Estimates, from a fitted model

For each compound: ML-estimated volume per atom [Å³]; ML-estimated thermal conductivity κ [W/(m K)]; ML-estimated enthalpy of formation [eV/atom]
HgAg₂SiSe₄ is 25.1 0.328 -0.32
Mg₃C₁₂H₃₀N₄Br₈O₂ is 12.49 1.55 -0.44
Sr2Si2PdO7 is 14.11 3.23 -2.92
Rb2HgGe4N4 is 19.37 2.43 -0.14
RbMoS₂ is 24.0 3.36 -1.01
Ca₃Sc₂O₅Te is 15.86 2.93 -3.29
KNb4Br11 is 26.7 1.34 -1.24
Sr₂CaOsO₆ is 13.64 2.58 -2.52
NaW₂AsO₈ is 13.07 1.76 -2.03
K3LaBr6 is 36.8 0.71 -2.14
hexagonal LiYSn₄ (space group P-6m2) is 24.6 17.1 -0.46
Ba3KOs2O9 is 15.27 1.55 -2.18
orthorhombic O₁₀H₈CdCl₂N₂ (space group Cmmm) is 11.34 1.12 -0.59
RbPr2TaO6 is 15.79 1.47 -3.32
Pd5BeSe is 14.42 29.5 -0.37
Nb2MoB6 is 8.82 66 -0.63